Estimated by a model fitted to DFT

{"formula": "bulk 2H-MoS2", "case": "substitutional potassium on the molybdenum sublattice paired with substitutional selenium on the sulfur sublattice", "xc": "ML-HSE06", "remark": "shallow levels aren't counted", "ε(-1/-2) measured down from the conduction band edge [eV]": 0.58}
{"formula": "polar orthorhombic HfO2", "case": "complex of a La atom occupying a Hf site and an O atom at an interstitial site", "xc": "ML-predicted HSE06", "binding energy of the +1 complex [eV]": 1.01}
{"formula": "GeO2", "sg": "P3121", "case": "S migration by the interstitial mechanism, α-quartz, charge -2", "xc": "surrogate HSE06", "activation energy for migration [eV]": 0.43}
{"formula": "ZnTe", "sg": "F-43m", "case": "interstitial H atoms in charge state -1, zinc-blende", "xc": "ML-estimated r2SCAN", "hopping barrier for long-range diffusion [eV]": 0.86}
{"formula": "zinc-blende InP", "case": "C_P-F_P pair", "xc": "ML-predicted HSE06", "remark": "shallow levels aren't counted", "thermodynamic charge transition level (+1/0) from the valence band [eV]": 1.21}
{"formula": "bixbyite In2O3", "case": "nearest-neighbour configuration of Na at a site normally held by In and the Ga_In substitutional defect", "xc": "ML-predicted HSE06", "pair binding energy for a Fermi level at the host's own trapped hole's level [eV]": 0.45}
{"formula": "bixbyite Sc2O3", "case": "Pt_int [0]", "xc": "ML-estimated HSE06", "migration barrier [eV]": 1.49}
{"formula": "α-Al2O3", "case": "Cl_O-Sn_Al pair", "xc": "ML-estimated HSE06", "neutral binding energy [eV]": 3.39}